Estimated by a model fitted to DFT

estimated r2SCAN+rVV10 predicts that Fm-3m Co(111) on P63/mmc Ti3SiC2(0001) has a work of separation of 4.98 J/m².
estimated r2SCAN+rVV10 gives a Ti5Se4(100)/HfSiS(001) junction a work of separation of 0.29 J/m².
estimated r2SCAN+rVV10 gives I4/mmm Sr2TiO4(001) on P-1 CaGe2O5(010) a work of separation of 0.61 J/m².
estimated r2SCAN+rVV10 predicts that an YPt2(110)/Ta(100) junction has a work of separation of 4.39 J/m².
estimated r2SCAN+rVV10 gives Fm-3m Au(110) on R-3c AlF3(10-11) (remark: this method failed a lab check: work of separation) a work of separation of 0.32 J/m².
estimated r2SCAN+rVV10 predicts that a Nb5B6(010)/ZrB12(100) junction has a work of separation of 4.33 J/m².
estimated r2SCAN+rVV10 predicts that a TiB2(0001)/1T'-MoTe2(001) junction has a work of separation of 2.34 J/m².
estimated r2SCAN+rVV10 predicts that N-ended ε-Fe2N-structured Ta2N(11−21) covered by Li(110) (remark: this method has passed no lab check, and failed one on pairs that react) has a work of separation of 2.07 J/m².
estimated r2SCAN+rVV10 gives P63/mmc Re(10-11) on Cmcm NiB(111) a work of separation of 5.32 J/m².
estimated r2SCAN+rVV10 gives P-31m Ta2N(0001) on P-3m1 CaZn2As2(0001) (remark: this method failed a lab check: work of separation) a work of separation of 2.59 J/m².
estimated r2SCAN+rVV10 gives a Ba2ZrS4(001)/Ca2ZnN2(001) junction a work of separation of 0.62 J/m².
estimated r2SCAN+rVV10 gives a ZrW2(111)/ThTe(110) junction a work of separation of 3.07 J/m².
estimated r2SCAN+rVV10 predicts that a Mg(0001)/BaAg2(011) junction has a work of separation of 1.08 J/m².
estimated r2SCAN+rVV10 gives Pd(001) on N-ended Ti3AlN(001) (antiperovskite structure) (remark: this method has passed no lab check, and failed one on pairs that react) a work of separation of 4.08 J/m².
estimated r2SCAN+rVV10 predicts that Fm-3m HfO2(111) on P-3m1 SrMg2Sb2(0001) has a work of separation of 0.78 J/m².
estimated r2SCAN+rVV10 predicts that Au(111) on NaTaO3(120) (orthorhombic perovskite structure) (remark: this method failed a lab check: a work of adhesion's change between two substrates) has a work of separation of 0.54 J/m².
estimated r2SCAN+rVV10 predicts that Al(111) on CaO(110) (rock salt structure) (remark: this method failed a lab check: a work of adhesion's change between two substrates) has a work of separation of 1.73 J/m².
estimated r2SCAN+rVV10 gives a TiAl3(101)/InSb(110) junction (remark: this method failed a lab check: work of separation) a work of separation of 1.79 J/m².
estimated r2SCAN+rVV10 predicts that a Ru(0001)/TaMoN(001) junction has a work of separation of 2.74 J/m².
estimated r2SCAN+rVV10 predicts that a Bi2GeO5(100)/La2Sn2O7(100) junction has a work of separation of 1.87 J/m².
estimated r2SCAN+rVV10 predicts that a Ti2AlN(0001)/Cs(110) junction has a work of separation of 0.81 J/m².
estimated r2SCAN+rVV10 gives P63/mmc Os(0001) on Cmce P(010) (remark: this method failed a lab check: work of separation) a work of separation of 2.31 J/m².
estimated r2SCAN+rVV10 predicts that R-3m Ti5Al2C3(0001) on I-42d CuGaTe2(103) (remark: this method failed a lab check: work of separation) has a work of separation of 2.85 J/m².
estimated r2SCAN+rVV10 gives a ThP(100)/Mg2SiO4(101) junction (remark: this method failed a lab check: work of separation) a work of separation of 1.35 J/m².
estimated r2SCAN+rVV10 gives a CoAl(110)/NbSe2(0001) junction a work of separation of 1.48 J/m².
estimated r2SCAN+rVV10 gives a SiTe2(0001)/ScNi2(100) junction a work of separation of 2.93 J/m².
estimated r2SCAN+rVV10 predicts that a Zr5Al3C(0001)/ThO2(111) junction (remark: this method failed a lab check: work of separation) has a work of separation of 1.66 J/m².
estimated r2SCAN+rVV10 gives a TbTe(100)/LiGa(100) junction a work of separation of 1.1 J/m².
estimated r2SCAN+rVV10 predicts that C2/m TiO(20-1) on I213 Hg3S2Cl2(100) (remark: this method failed a lab check: work of separation) has a work of separation of 2.06 J/m².
estimated r2SCAN+rVV10 predicts that a LiPd(10-11)/BiGaO3(001) junction (remark: this method failed a lab check: work of separation) has a work of separation of 1.45 J/m².
estimated r2SCAN+rVV10 predicts that a Ta2AlC(0001)/hexagonal GaN(10-10) junction (remark: this method failed a lab check: work of separation) has a work of separation of 3.99 J/m².
estimated r2SCAN+rVV10 gives a Ho(0001)/CaAgAs(10-10) junction (remark: this method failed a lab check: work of separation) a work of separation of 2.53 J/m².